Approximate values: calculated results with some random noise added.

This section concerns diffusion of rhodium-site palladium via rhodium vacancies in fcc elemental rhodium (Fm-3m, no. 225), whose activation energy of diffusion in approximate DFT (r2SCAN) is about 3.63 eV.
Note on a carbon–titanium defect pair (C_O–Ti_Zr) in monoclinic zirconium(IV) oxide (P21/c, no. 14) (remark: some electrons of C_O–Ti_Zr(-3) may be the host's own): transition level ε(-2/-3) measured down from the CBM with approximate hybrid DFT (HSE06) is 0.18 eV.
If approximate hybrid DFT (HSE06) is used for a chlorine–niobium defect pair (Cl_S–Nb_W) in 2H-tungsten(IV) sulfide (P63/mmc, no. 194), the resulting pair binding energy (energy released on pairing) for neutral pair from neutral constituents is 1.51 eV.
For a chlorine–silicon defect pair (Cl_C–Si_C) in 4H-carborundum, the transition level ε(0/-1) measured down from the CBM expected from approximate hybrid DFT (HSE06) is 0.2 eV.
Approximate PBE0 | an aluminum–carbon defect pair (Al_Si–C_O) in alpha-quartz silicon(IV) oxide (remark: Al_Si–C_O(+3) may not be converged) | transition level ε(+3/+1) measured from the VBM | about 2.8 eV
The approximate hybrid DFT (HSE06) data give the E_mig along [0 1 0] for interstitial vanadium diffusion in ordered crystalline indium gallium zinc oxide (P2/m, no. 10, +2 charge state, unpaired electrons: 3) (remark: In r2SCAN a form with the displaced host atom further from the guest, or the host further rearranged, lies up to 0.3 eV below the lowest compact form; At the lowest form or the saddle a carrier is only weakly bound, and spreads over much of the supercell) as about 1.5 eV.
The approximate DFT (r2SCAN) lowest energy found at a separation of 3.88 Å relative to the nearest-neighbor pair (charge state -1) for a hafnium–nitrogen defect pair (Hf_Zr–N_O) in m-zirconium(IV) oxide is about 0.10 eV.
At the approximate hybrid DFT (HSE06) level, the pair binding energy (energy released on pairing) for neutral pair from neutral constituents for a silicon–vacancy defect pair (Si_Al–Va_Al) in zinc-blende aluminium arsenide (F-43m, no. 216) (remark: Si_Al–v_Al can rearrange into a lower defect; v_Al can rearrange into a lower defect) is about 2.6 eV.
Within approximate DFT (r2SCAN), the band offset shift (Si0.5Ge0.5 − Ge) for substitutional C on Ge or Si sites at the Si0.5Ge0.5/Ge(001) interface (sheet concentration of 1.55×10¹⁴ atoms/cm²) (remark: the alloy is an ordered stand-in) comes to about 0.0 eV.
In the case of a silicon–hydrogen defect pair (Si_Al–H_i) in rhombohedral perovskite lanthanum aluminium oxide, the metastable transition level ε(+1/0) measured from the VBM from approximate hybrid DFT (HSE06) is about 2.90 eV.
The approximate DFT (r2SCAN) functional places the 3D migration energy barrier Em for Au migration by the interstitial mechanism in BAs (F-43m, zinc-blende, charge +1) at 0.49 eV.
Method: approximate DFT (r2SCAN); property: transition level ε(0/-1) measured from the VBM; structure: a vacant fluorine site (Va_F) in fluorite calcium difluoride; value: 7.35 eV.
With the approximate hybrid DFT (HSE06) functional, the transition level ε(+2/0) measured from the VBM for an aluminum–vacancy defect pair (Al_Si–Va_N) in sinoite (disilicon dinitride oxide) (remark: Al_Si–v_N(+2) can rearrange into a lower defect; Al_Si–v_N can rearrange into a lower defect) works out to about 1.2 eV.
System: Nb on Mo's site next to Se on S's site in 2H-MoS2 (P63/mmc); functional: approximate hybrid DFT (HSE06); pair binding energy (energy released on pairing) for neutral pair from neutral constituents: -0.58 eV.
Note on substitutional Be on the Al or Ga site at the Al0.25Ga0.75As/GaAs(001) heterointerface (sheet concentration of 0.78×10¹⁴ atoms/cm²): segregation energy E_seg from the Al0.25Ga0.75As interior with approximate DFT (r2SCAN) is -0.01 eV.
Result for the AlN (000-1)/HfGa3 interface (remark: this method failed its lab check), approximate r2SCAN with HSE06 band edges level, Schottky barrier to the conduction band: about 2.10 eV.
